Compound & Space group & Case & Functional & Ionisation energy [eV] \\
\hline
(010) HMgVO$_4$ surface & Cmcm & - & ML-DFT-r2SCAN & 8.0 \\
PtSiPo & P21/c & (100) surface & ML-DFT-r2SCAN & 4.7 \\
(102) SnGa$_4$As$_2$S surface & I-42m & - & ML-r2SCAN+rVV10 & 5.1 \\
(100) HgZnSc$_4$Hf$_2$Se$_{12}$ surface & C2/m & - & ML-r2SCAN+rVV10 & 5.9 \\
(111) WHfBaO$_6$ surface & Pmc2$_1$ & - & ML-r2SCAN+rVV10 & 6.3 \\
Cs3BeVSe5 & Pccm & (132) surface & ML-r2SCAN+rVV10 & 4.1 \\
(0001) Cu$_3$RbSe$_2$ surface & P-3m1 & - & ML-r2SCAN+rVV10 & 3.0 \\
(211) TaTi$_2$ScO$_8$ surface & P2/c & - & ML-DFT-r2SCAN & 7.4 \\